Surrogate-model predictions for materials that may not exist.

Task: estimate the ML-r2SCAN with HSE06 band edges result for a missing La atom (v_La) in LaTa₅O₁₄ (C2/c) (remark: further charges may be stable).
Answer: E(+/0) - E_VBM 0.9 eV

Task: estimate the ML-HSE result for interstitial H (Hᵢ) in In₈As₇P (F4̄3m) (remark: further charges may be stable).
Answer: E(+/0) - E_VBM 0.5 eV

Q: What does ML-r2SCAN with HSE06 band edges give for Hf at the Zn position (Hf_Zn) in sanmartinite (zinc tungstate) (remark: further charges may be stable)?
A: The E(+/0) - E_VBM is 4.2 eV.

Task: estimate the ML-HSE result for Cl at the O position (Cl_O) in gallium niobate (C2/m) (remark: further charges may be stable).
Answer: E(+/0) - E_VBM 4.0 eV

Q: What does ML-r2SCAN+rVV10 with HSE06 band edges give for a Ni antisite on the Ge site (Ni_Ge) in NiGeSe₃ (C2/m) (remark: further charges may be stable)?
A: The E(+/0) - E_VBM is 0.3 eV.

Task: estimate the ML-r2SCAN with HSE06 band edges result for interstitial H (Hᵢ) in spinel ZnSc₂S₄ (remark: further charges may be stable).
Answer: E(+/0) - E_VBM 1.6 eV

Q: What does ML-r2SCAN with HSE06 band edges give for Sb on Ge's site in Ca2Ge (Pnma) (remark: further charges may be stable)?
A: The E(+/0) - E_VBM is 0.7 eV.

Task: estimate the ML-DD-RSH-CAM result for interstitial Te (Teᵢ) in KAs₃O₈ (Cmcm) (remark: further charges may be stable).
Answer: E(+/0) - E_VBM 4.6 eV